Calculated results with some random noise added

Q: What does approximate HSE06 give for Sc substituting for Hf with the Nb-on-Hf substitution as its nearest neighbour in monoclinic HfO2 [P21/c]?
A: The binding energy (positive if they attract) (Nb_Hf(+1) + Sc_Hf(0) → Nb_Hf–Sc_Hf(+1)) is 0.16 eV.

Task: estimate the approximate HSE06 result for Ge on Ga's site next to interstitial N in wurtzite GaN [P63mc].
Answer: binding energy at E_F = the valence band's top -0.91 eV